Calculated results with some random noise added

approximate r2SCAN gives Zn on Ga moving with a neighbouring V_Ga, q = -4 in GaP (zinc-blende) (remark: The guest and the vacancy have formal charges of one sign, so they may repel, and be kept together only by the definition) a migration barrier (in all three dimensions) of 2.43 eV.